Compound & Symmetry & Theory & Absorption coefficient at 589 nm from direct transitions [per μm] \\
\hline
Al8H6O2N2S4 & P-1, #2 & ML-r2SCAN+rVV10 shifted to the HSE06 gap & 0.0 \\
C6H5BrN2O2 & Pna21, #33 & ML-r2SCAN+rVV10 shifted to the HSE06 gap & 0.0 \\
La4Ti3Tl6PtS6O10 & P-1, #2 & ML-r2SCAN shifted to the HSE06 gap & 0.1 \\
Lu4Rh2W3O18 & P1, #1 & ML-r2SCAN shifted to the HSE06 gap & 0.0 \\
Ta2Ga2SbWCl7O8 & P1, #1 & ML-r2SCAN shifted to the HSE06 gap & 0.1 \\
RbLi2As & Pmmn & ML-r2SCAN+rVV10 shifted to the HSE06 gap & 2.5 \\
CsRbGd2O4 & P-6m2, #187 & ML-r2SCAN shifted to the HSE06 gap & 0.0 \\
ScInF6 & R-3, #148 & ML-r2SCAN shifted to the HSE06 gap & 0.0 \\